ML-r²SCAN gives orthorhombic PbTaZr₃Hf₃ (No. 36) an intraband plasma frequency of 2.63 eV.
ML-r²SCAN gives orthorhombic SnGaCa₄C₂ (No. 38) an intraband plasma frequency of 3.16 eV.
ML-r²SCAN predicts that V2Ag3Au (Pmm2) has an intraband plasma frequency of 3.20 eV.
ML-r²SCAN predicts that Ti4CoPb5 (C2/m) has an intraband plasma frequency of 2.51 eV.
ML-r²SCAN gives monoclinic ZnPtY₂ (No. 11) an intraband plasma frequency of 3.42 eV.
ML-r2SCAN+rVV10 predicts that monoclinic BiPt₆Ba₂Sb (No. 12) has an intraband plasma frequency of 2.97 eV.
ML-r²SCAN predicts that Pd5AlTe2 (P41) has an intraband plasma frequency of 2.61 eV.
ML-r²SCAN gives La2Mg12Pt7 (P-6) an intraband plasma frequency of 3.39 eV.
ML-r²SCAN predicts that cubic ZnNi₂Ti (No. 225) has an intraband plasma frequency of 4.61 eV.
ML-r²SCAN predicts that tetragonal Sc₂Pd₅Hf (No. 139) has an intraband plasma frequency of 3.82 eV.
ML-r2SCAN+rVV10 predicts that orthorhombic Sn₂ThN (No. 63) has an intraband plasma frequency of 4.78 eV.
ML-r²SCAN gives orthorhombic In₄W₂Sr (No. 65) an intraband plasma frequency of 3.62 eV.